These calculated values have been blurred a little, so none is exact.

The approximate DFT-HSE06 number for the Eb for neutral defects (positive = bound) of a defect pair of N substituting for O and Cl substituting for O in beta-gallia is about 2.59 eV.
Next is a defect pair of S substituting for N and Mg substituting for Ga in gallium(III) nitride, where approximate DFT-HSE06 puts the Eb for neutral defects (positive = bound) at 3.81 eV.
For a defect pair of Mg substituting for Hf and C substituting for O in hafnium dioxide (Pca2₁) (remark: the host may rearrange around Mg_Hf(0)), the Eb for neutral defects (positive = bound) expected from approximate DFT-HSE06 is about 5.68 eV.
The value we adopt for the approximate DFT-HSE06 Eb for neutral defects (positive = bound) of a defect pair of a F interstitial and Ga substituting for Si in 4H-silicon carbide is 2.23 eV.
Question: For a defect pair of F substituting for O and F substituting for O in IGZO (P2/m, ordered arrangement of the alloy atoms), what is the Eb for neutral defects (positive = bound) in approximate DFT-HSE06? Answer: -0.22 eV.
If approximate DFT-HSE06 is used for a defect pair of Si substituting for Ga and Si substituting for Ga in beta-gallia (C2/m), the resulting Eb for neutral defects (positive = bound) is -0.81 eV.
When a defect pair of Hf substituting for Ga and Cl substituting for O in monoclinic gallia is treated with approximate DFT-HSE06, the Eb for neutral defects (positive = bound) is about -0.59 eV.
With exchange and correlation described by approximate DFT-HSE06, the Eb for neutral defects (positive = bound) for a defect pair of a H interstitial and Sn substituting for Ga in gallium(III) nitride is 1.84 eV.
Going by approximate DFT-HSE06, the Eb for neutral defects (positive = bound) for a defect pair of a F interstitial and a B substitutional in germanium should be about 1.09 eV.
If approximate DFT-HSE06 is used for a defect pair of Se substituting for As and O substituting for As in gallium(III) arsenide (remark: the host may rearrange around O_As–Se_As(0)), the resulting Eb for neutral defects (positive = bound) is 0.98 eV.
Note that the approximate DFT-HSE06 Eb for neutral defects (positive = bound) for N on O's site next to interstitial Cu in monoclinic HfO2 (P21/c) is about 4.21 eV.
